Estimates for ideal, clean interfaces

CdBr2(0001) (P63mc) [4H polytype]/MgPSe3(0001) (R-3) stack / estimated r2SCAN+rVV10 / interface separation energy: 0.18 J m-2
AgTcO4(001) (I41/a)/Ga2O3(01-12) (R-3c) stack / estimated r2SCAN+rVV10 / interface separation energy: 1.32 J m-2
ZnIn2Se4(100) (I-4)/InP(100) (F-43m) stack / estimated r2SCAN+rVV10 / interface separation energy: 1.77 J m-2
P-6m2 ZrTe(10-11) on Fm-3m La(110) / estimated r2SCAN+rVV10 / interface separation energy: 2.23 J m-2
CuAu(101) (P4/mmm)/ZrH2(101) (I4/mmm) stack / estimated r2SCAN+rVV10 / interface separation energy: 2.25 J m-2
AgMg(110)/SnO(001) / estimated r2SCAN+rVV10 (remark: this method failed a lab check: a work of adhesion's change between two substrates) / work of interfacial separation per unit area: 0.49 J m-2
Nb5N6(0001) (P63/mcm)/Ga2O3(0001) (R-3c) stack / estimated r2SCAN+rVV10 (remark: this method failed a lab check: work of separation) / interface separation energy: 3.95 J m-2
Ni2Si(100) (Pnma)/Si(111) (Fd-3m) stack / estimated r2SCAN+rVV10 (remark: this method failed a lab check: work of separation) / interface separation energy: 3.98 J m-2
YSi(111) (Cmcm)/TaC(100) (Fm-3m) stack / estimated r2SCAN+rVV10 / interface separation energy: 1.59 J m-2
Dy(0001) (P63/mmc)/LuVO4(100) (I41/amd) stack / estimated r2SCAN+rVV10 (remark: this method failed a lab check: work of separation) / interface separation energy: 2.35 J m-2
I4/mcm Hf2Ge(112) on C2/m TaTe2(20-1) / estimated r2SCAN+rVV10 / interface separation energy: 1.71 J m-2
Ti2AlN(0001) (P63/mmc)/BaMg2Bi2(0001) (P-3m1) stack / estimated r2SCAN+rVV10 (remark: this method failed a lab check: work of separation) / interface separation energy: 2.21 J m-2
SnO2(101) (P42/mnm)/Mg2Sn(111) (Fm-3m) stack / estimated r2SCAN+rVV10 / interface separation energy: 1.81 J m-2
NbIr(101) (P4/mmm)/Ir(111) (Fm-3m) stack / estimated r2SCAN+rVV10 / interface separation energy: 5.25 J m-2
Pm-3m NbO(100) on P63/mmc PdTe(10-10) / estimated r2SCAN+rVV10 / interface separation energy: 2.57 J m-2
Na(110)/BeO(10−10) / estimated r2SCAN+rVV10 (remark: this method failed a lab check: a work of adhesion's change between two substrates) / work of interfacial separation per unit area: 0.39 J m-2